Estimates, from a fitted model

# ML-estimated band gap [eV]; ML-estimated polycrystalline bulk modulus [GPa]; ML-estimated thermal conductivity [W/(m K)]; ML-estimated melting point T_m [K]
Zn2WSeS7, 2.07 25.1 1.80 948
Tm0.1Sb0.9SeH, 1.32 21.0 1.23 617
Lu0.62Pr0.38VO4, 3.45 126 5.9 1967
BaCoGe2O6, 3.03 89 2.30 1595
CsF4Pr, 9.29 46.6 1.64 1222
Cs0.35Rb0.65F, 9.88 27.3 0.95 978
Rh0.5Co0.5P2, 0.58 176 20.3 1531
Nd0.03Eu0.97Lu2O4, 2.90 135 2.57 2352
NaNdO2, 5.09 85 3.61 2110
NaSe0.2O0.8H, 3.83 24.2 2.21 672
Br7Cs3Mn2, 4.49 14.2 0.63 845
Ba2Cl2Mo4O9, 1.36 71 3.64 1502
OPdSe, 1.08 56 8.4 1029
Cd2Cr3Cu3S8, 1.43 78 1.27 1297
Zn5InGaTe8 (F-43m), 1.67 40.1 2.62 1223
AgBaS3Sm, 2.45 54 1.01 1550
PdSO, 1.34 45.8 12.9 953
Au3I8, 1.01 13.4 0.65 515
Sb1.8Cu0.2S3, 1.28 29.2 1.14 788
AgBiO6Ti2, 2.74 129 1.36 1400
CsZrCu0.99Ag0.01S3, 1.40 41.6 0.87 1370
GeHgRb2Se4, 2.20 19.7 0.52 930
Mn0.1Fe0.9Te, 0.56 33.4 2.10 1142
GaAs0.57P0.43, 1.94 80 18.1 1449